Rough figures, taken from calculations and perturbed at random.

We report the approximate r²SCAN E(+3/+2) - E_VBM for Si on Y's site next to Si on Y's site in cubic Y2O3 (Ia-3) as about -0.02 eV.
The approximate HSE data give the acceptor ionization energy (0/-1) for As on Si's site next to Mg on Si's site in 4H-SiC (P63mc) as 0.9 eV.
Checked the approximate r²SCAN E(+2/+1) - E_VBM for the Ge_C-S_C complex in diamond (C) and got 1.9 eV.
For the Ca_Ga-v_Ga complex in β-Ga2O3 (C2/m) (remark: Ca_Ga–v_Ga(-3) may not be converged; Ca_Ga–v_Ga(-4) may not be converged; Ca_Ga–v_Ga can rearrange into a lower defect), we find the approximate r²SCAN E(-3/-4) - E_VBM to be 2.06 eV.
Modelling the Al_Ge-P_Ge complex in alpha-quartz GeO2 (remark: the host may rearrange around Al_Ge–P_Ge(-2); Al_Ge–P_Ge(-2) may not be converged; at or just beyond a band edge in HSE06) with approximate HSE, one finds that the E(0/-2) - E_VBM is 5.97 eV.
System: the O_P-v_In complex in zincblende InP (F-43m) (remark: O_P–v_In can rearrange into a lower defect); functional: approximate r²SCAN; acceptor ionization energy (0/-1): 0.17 eV.
When Mg on Hf's site next to a vacancy of O in HfO2 (Pca21) is treated with approximate PBE0, the acceptor ionization energy (0/-1) is 4.74 eV.
Within approximate r²SCAN, the E(+2/0) - E_VBM for the Cl_Te-In_Cd complex in sphalerite-type CdTe comes to 0.68 eV.
In the case of the N_P-H_i complex in zincblende GaP, the acceptor ionization energy (0/-1) from approximate r²SCAN is about 1.79 eV.
Checked the approximate r²SCAN E(0/-2) - E_VBM for an O_i center in β-Si3N4 (remark: the host may rearrange around O_i(-2)) and got about 1.4 eV.
We consider a v_O center in cubic Y2O3, for which the approximate HSE E(+1/0) - E_VBM is 3.5 eV.
With exchange and correlation described by approximate r²SCAN, the E(-2/-3) - E_VBM for a v_In center in CuAu-I ordered GaInAs2 (P-4m2, atomically ordered alloy) (remark: v_In can rearrange into a lower defect; at or just beyond a band edge in HSE06) is 0.81 eV.
In approximate r²SCAN, the E(+2/+1) - E_VBM associated with As on Si's site next to O on C's site in 4H-SiC (P63mc) is 0.16 eV.
The E(+2/0) - E_VBM obtained with approximate HSE for the Zr_Ga-H_i complex in monoclinic Ga2O3 is 4.2 eV.
Approximate r²SCAN predicts the acceptor ionization energy (0/-1) for Au on Si's site next to In on Si's site in diamond cubic Si (Fd-3m) to be about 0.2 eV.
The approximate HSE E(+3/+2) - E_VBM for the Al_Si-N_O complex in zircon-type ZrSiO4 (remark: the host may rearrange around Al_Si–N_O(+2)) is about 1.90 eV.
For the E(-2/-4) - E_VBM of the C_O-Si_Hf complex in ferroelectric orthorhombic HfO2 (remark: some electrons of C_O–Si_Hf(-4) may be the host's own), approximate PBE0 yields about 5.98 eV.
At the approximate PBE0 level, the E(-1/-2) - E_VBM for the N_O-Zn_Ga complex in beta-Ga2O3 is about 3.20 eV.
